formula & symmetry & system & method & remark & result \\
\hline
tetragonal LaMgFeGe2 & No. 119 & - & ML-r2SCAN & - & plasma frequency 1.72 eV \\
tetragonal Rb3TlGaO9 & No. 121 & - & ML-r2SCAN & - & effective mass of holes 9.3 m_0 \\
tetragonal YPdSi2 & No. 139 & - & ML-r2SCAN & - & formation energy from the elements -0.79 eV atom⁻¹ \\
(102)-oriented tetragonal GdMgSbO surface & No. 129 & from the bulk band edges & ML-HSE06 & - & ionization potential (IP) 4.12 eV \\
HfTi4Mn & C2/m & (20-1) surface & ML-r2SCAN & - & surface energy σ 2.06 J m-2 \\
cubic K2O(111)/cubic BP(110) stack & - & - & ML-r2SCAN+rVV10 & this method failed a lab check & ideal work of separation 0.47 J m-2 \\
half-Heusler YNiSb(110)/cubic Ge(110) stack & - & - & ML-r2SCAN+rVV10 & this method failed a lab check & ideal work of separation 1.94 J m-2 \\
(111)-oriented monoclinic Gd2Ni5 surface & No. 14 & - & ML-r2SCAN & - & surface energy σ 1.62 J m-2 \\
amorphous Al67Sn33 oxynitride with 37% N & - & - & ML-r2SCAN+rVV10 & a learned potential made the glass & energy of formation -2.01 eV atom⁻¹ \\
monolayer GeS/NbSe2 interface & - & - & ML-r2SCAN+rVV10 with HSE06 band edges & this method failed a lab check & n-type Schottky barrier 2.14 eV \\
Be2Co2CuNi2Rh5 & Fm-3m & - & ML-r2SCAN & - & plasma frequency 4.92 eV \\
amorphous P50Si27Ba23 oxide & - & - & ML-r2SCAN+rVV10 & a learned potential made the glass & energy of formation -2.76 eV atom⁻¹ \\